Estimated by a model fitted to DFT

Compound; Method; Remark; Work of separation [J/m²]
Os (0001) covered by YB₂ (10-11); ML-r2SCAN+rVV10; -; 3.96
hexagonal Co (10-10) covered by Sr₃SnO (110); ML-r2SCAN+rVV10; -; 1.68
Au (001) in contact with Ga₂O₃ (11−20) (corundum structure); ML-r2SCAN+rVV10; this method failed a lab check: a work of adhesion's change between two substrates; 0.88
AuZn (110) covered by NbSe₂ (0001); ML-r2SCAN+rVV10; -; 0.93
Cmcm ZrSi2(010) on Pm-3m Ba3SnO(110); ML-r2SCAN+rVV10; -; 1.16
trigonal Si₃N₄ (10-10) covered by LaCrO₃ (001); ML-r2SCAN+rVV10; -; 4.3
R-3 Y6WO12(10-11) on P4/nmm LaSF(001); ML-r2SCAN+rVV10; -; 1.08
LaVO₄ (010) covered by AlInP₂ (100) [zincblende (110)]; ML-r2SCAN+rVV10; -; 0.73
Ag₂BaSnS₄ (001) covered by Rb₂CaH₄ (001); ML-r2SCAN+rVV10; -; 0.31
K₂PtCl₆ (110) covered by Ir (110); ML-r2SCAN+rVV10; this method failed a lab check: work of separation; 1.41
P63/mmc Ti(10-10) on P-6m2 LiPd(10-11); ML-r2SCAN+rVV10; -; 3.19
Sr₂NI (11-20) covered by NdCd (110); ML-r2SCAN+rVV10; this method failed a lab check: work of separation; 1.08
Cu₂GeS₃ (010) covered by NiSb (10-10); ML-r2SCAN+rVV10; this method failed a lab check: work of separation; 1
TiGa₃ (101) covered by ZrN (100); ML-r2SCAN+rVV10; -; 1.87
CuAl₂ (211) covered by TaP (103); ML-r2SCAN+rVV10; -; 2.13
Ta (110) in contact with Pd-terminated PdCoO₂ (0001) (delafossite type); ML-r2SCAN+rVV10; this method has passed no lab check, and failed one on pairs that react; 6.02
MgO₂H₂ (0001) covered by ScCl₃ (0001); ML-r2SCAN+rVV10; -; 0.21
Ni₃Ge (100) covered by IrSi (011); ML-r2SCAN+rVV10; -; 4.37
Ir (111) in contact with HfSi₂ (111) (C49 type); ML-r2SCAN+rVV10; this method has passed no lab check, and failed one on pairs that react; 4.54
Ta₂O₅ (100) covered by YRh₂ (110); ML-r2SCAN+rVV10; this method failed a lab check: work of separation; 2.07
MnF₂ (100) covered by SiO₂ (101) [P4₁2₁2]; ML-r2SCAN+rVV10; -; 1.83
TlI (111) covered by Nb₃B₂ (111); ML-r2SCAN+rVV10; this method failed a lab check: work of separation; 1.56
CaUO₄ (01-12) covered by Tb₂O₂Te (101); ML-r2SCAN+rVV10; -; 1.24
Ca₂Si (011) covered by Cs₂PbCl₆ (110); ML-r2SCAN+rVV10; -; 2.04